However they are worded, all statements below give machine-learned estimates of the named method's results, not calculations or measurements. Some random noise has been added.

Within ML-estimated HSE06, the binding energy for vanadium substituting for Ti with the H_O substitutional defect as its nearest neighbour in rutile TiO2 (remark: all defects neutral) comes to about 1.6 eV.
Note on the nearest-neighbour pair of Mn occupying one Zn site and substitutional H on the S site in ZnS (F-43m): binding energy (separated minus paired, all defects neutral) with ML-estimated HSE06 is 2.3 eV.
ML-estimated HSE06 defect-pair binding energy (all species neutral, positive for attraction) for a complex of P occupying one Al site and an extra Ta atom between lattice sites at nearest-neighbour separation in Al2O3 (R-3c): 3.5 eV.
Within the ML-estimated HSE06 approximation, the defect binding energy (pair and separate parts all uncharged, positive means bound) for S at an interstitial site and Al at an interstitial site side by side in GaP (F-43m) takes the value about 1.78 eV.
With exchange and correlation described by ML-estimated HSE06, the pair binding energy for a complex of the V_Si defect and substitutional Pd on the Si site at nearest-neighbour separation in SiC (F-43m) (remark: all defects neutral) is 1.0 eV.
In the case of AlAs (F-43m) containing substitutional La on the Al site and one Ti atom in an interstitial position as nearest neighbours (remark: all defects neutral), the defect-defect binding energy from ML-estimated HSE06 is about 1.0 eV.
Within the ML-estimated HSE06 approximation, the neutral-pair binding energy for substitutional Ru and Zr occupying one C site on neighbouring sites in C takes the value 0.8 eV.
System: the W interstitial with Na at an interstitial site as its nearest neighbour in Cu2O (Pn-3m); functional: ML-estimated HSE06; neutral binding energy (referenced to the two isolated neutral defects, positive if pairing is favoured): 2.0 eV.
The ML-estimated HSE06 data give the neutral-state binding energy for one P atom in place of a host O atom next to the Au_i defect in hexagonal La2O3 as 1.3 eV.
Method: ML-estimated HSE06; property: binding energy (neutral pair relative to its separate neutral parts, positive if bound); structure: a single vanadium interstitial captured by the As monovacancy in AlAs (F-43m); value: 2.3 eV.
